Estimated by a model fitted to DFT

With ML-estimated DFT-HSE06, we obtain for the Fe–W complex (Fe_Hf–W_Hf) in monoclinic HfO2 (space group P21/c, No. 14) (remark: shallow levels aren't counted) a (1−/2−) charge transition level above the VBM of 4.04 eV. Calculations on the In–W complex (In_Si–W_Si) in zinc-blende Si0.5Ge0.5 (an ordered alloy) with surrogate DFT-HSE06 yield a binding energy E_b for Fermi level in the middle of the gap (> 0 is attractive) of 0.34 eV. With ML-predicted DFT-r2SCAN, we obtain for migration of the I_Pt–V_Pt pair in fcc Pt a migration barrier of 1.27 eV. With ML-DFT-HSE06, we obtain for S on O's site next to interstitial Be in α-quartz SiO2 (space group P3221) a binding energy E_b for S_O^{×} + Be_i^{••} → (S_O–Be_i)^{••} (> 0 is attractive) of 0.11 eV. Calculations on W migration by the interstitial mechanism in Sc2O3 (space group Ia-3) (bixbyite, charge 0) with ML-DFT-HSE06 yield a migration barrier of 2.36 eV. Calculations on Nb interstitial migration in 3C-SiC (doubly positive) with surrogate DFT-r2SCAN yield a migration barrier of 2.09 eV. Calculations on migration of the I_O–V_O pair in corundum Al2O3 (singly positive) with ML-DFT-r2SCAN yield a migration barrier of 4.82 eV. Calculations on the Mo–H complex (Mo_In–H_i) in cubic In2O3 with ML-estimated DFT-HSE06 yield a binding energy E_b for Mo_In^{•} + H_i^{•} → (Mo_In–H_i)^{••} (> 0 is attractive) of -0.3 eV. With surrogate DFT-HSE06, we obtain for the Nb–Sr complex (Nb_Zn–Sr_Zn) in zinc telluride ZnTe (space group F-43m, No. 216) a binding energy E_b for Nb_Zn^{×} + Sr_Zn^{×} → (Nb_Zn–Sr_Zn)^{×} (> 0 is attractive) of 0.1 eV. With ML-DFT-HSE06, we obtain for the As–B complex (As_Si–B_Si) in diamond cubic Si (space group Fd-3m, No. 227) a binding energy E_b for Fermi level at the conduction band minimum (> 0 is attractive) of 0.37 eV. With estimated DFT-HSE06, we obtain for the Al–C complex (Al_Mo–C_S) in 2H-MoS2 a binding energy E_b for Al_Mo′ + C_S^{×} → (Al_Mo–C_S)′ (> 0 is attractive) of 0.61 eV. With ML-DFT-HSE06, we obtain for a substitutional Br impurity neighboring vanadium in an interstitial position in C (space group Fd-3m, No. 227) a binding energy E_b for Br_C^{×} + vanadium_i^{•} → (Br_C–vanadium_i)^{•} (> 0 is attractive) of 2.89 eV. Calculations on the B–Si complex (B_Si–Si_i) in β-Si3N4 with estimated DFT-HSE06 (remark: shallow levels aren't counted) yield a (2+/1+) charge transition level above the VBM of 0.04 eV. Calculations on the Mn–Sn complex (Mn_In–Sn_Zn) in indium gallium zinc oxide InGaZnO4 (space group P2/m, No. 10) (an ordered alloy) with ML-DFT-HSE06 yield a binding energy E_b for Mn_In^{×} + Sn_Zn^{••} → (Mn_In–Sn_Zn)^{••} (> 0 is attractive) of 0.1 eV. With estimated DFT-HSE06, we obtain for the Be–C complex (Be_Si–C_O) in Si2N2O (space group Cmc21, No. 36) a binding energy E_b for Be_Si′′ + C_O^{×} → (Be_Si–C_O)′′ (> 0 is attractive) of -0.33 eV. With ML-predicted DFT-HSE06, we obtain for the F–Na complex (F_i–Na_i) in wurtzite GaN (space group P63mc, No. 186) a binding energy E_b for neutral defects (> 0 is attractive) of 3.37 eV.